# Learned estimates of DFT results for possibly hypothetical materials (not calculations)

formula & functional & remark & static relative permittivity ε$_r$ \\
\hline
a-Si$_{0.77}$Al$_{0.23}$O$_{1.44}$N$_{0.3}$ & ML-DFT (r2SCAN) & a learned potential made the glass & 5.29 \\
a-TiO$_2$–PbO (77 mol% TiO$_2$, 23 mol% PbO) & ML-DFT (r2SCAN) & a learned potential made the glass & 31.1 \\
a-La$_2$O$_3$–B$_2$O$_3$–TiO$_2$ (67 mol% La$_2$O$_3$, 21.7 mol% B$_2$O$_3$, 11.3 mol% TiO$_2$) & ML-DFT (r2SCAN) & a learned potential made the glass & 21.7 \\
a-Zn$_{0.85}$Sr$_{0.1}$Si$_{0.05}$O$_{0.65}$N$_{0.27}$ & ML-DFT (r2SCAN) & a learned potential made the glass & 13.3 \\
Co$_{57}$Ta$_{43}$ amorphous alloy (at.%, 2.555 g/cc) & ML-DFT (r2SCAN) & a learned potential made the glass & 17.8 \\
amorphous P44Ta20Se36 & ML-DFT (r2SCAN) & a learned potential made the glass & 15.9 \\
a-In$_2$O$_3$–ZnO–SiO$_2$ (29.9 mol% In$_2$O$_3$, 44.2 mol% ZnO, 26 mol% SiO$_2$) & ML-DFT (r2SCAN) & a learned potential made the glass & 12.5 \\
a-Si$_{58}$Sb$_{37}$P$_5$ (at.%) & ML-DFT (r2SCAN) & a learned potential made the glass & 19.2 \\